Surrogate-model predictions

1. tetragonal Nb<sub>5</sub>Se<sub>4</sub> (110) on top of tetragonal Pr<sub>2</sub>O<sub>2</sub>Te (101): ML-r²SCAN+rVV10 (remark: this method failed a lab check: work of separation) W<sub>sep</sub> 0.76 J m-2
2. cubic CdSe (110) on top of monoclinic Cu<sub>2</sub>SiSe<sub>3</sub> (010): ML-r²SCAN+rVV10 W<sub>sep</sub> 0.37 J m-2
3. half-Heusler LiZnP (110) on top of cubic CeO<sub>2</sub> (110): ML-r²SCAN+rVV10 W<sub>sep</sub> 1.84 J m-2
4. cubic YZn (111) on top of cubic LuRh<sub>2</sub> (111): ML-r²SCAN+rVV10 W<sub>sep</sub> 4.59 J m-2
5. ThO<sub>2</sub> (111)–Sb (0001) interface: ML-r²SCAN+rVV10 (remark: this method failed a lab check: a work of adhesion's change between two substrates) W<sub>sep</sub> 0.32 J m-2
6. I4/mcm W2B(001) on P4mm BaTiO3(100): ML-r²SCAN+rVV10 (remark: this method failed a lab check: work of separation) W<sub>sep</sub> 4.06 J m-2
7. hexagonal AuSn (10-10) on top of trigonal SiTe<sub>2</sub> (0001): ML-r²SCAN+rVV10 W<sub>sep</sub> 0.63 J m-2
8. orthorhombic Pd<sub>7</sub>Se<sub>4</sub> (010) on top of cubic LaNi<sub>2</sub> (110): ML-r²SCAN+rVV10 W<sub>sep</sub> 3.36 J m-2
9. orthorhombic Nb<sub>2</sub>B<sub>3</sub> (111) on top of bcc Mo (111): ML-r²SCAN+rVV10 W<sub>sep</sub> 3.98 J m-2
10. cubic ZrRh<sub>3</sub> (111) on top of β′-NbRu (110): ML-r²SCAN+rVV10 W<sub>sep</sub> 5.03 J m-2
11. CsCl-type TbZn (100) on top of trigonal Ge<sub>2</sub>Sb<sub>2</sub>Te<sub>5</sub> (0001): ML-r²SCAN+rVV10 (remark: this method failed a lab check: work of separation) W<sub>sep</sub> 2.28 J m-2
12. hexagonal Ta<sub>2</sub>AlC (0001) on top of monoclinic NbTe<sub>2</sub> (20-1): ML-r²SCAN+rVV10 W<sub>sep</sub> 2.04 J m-2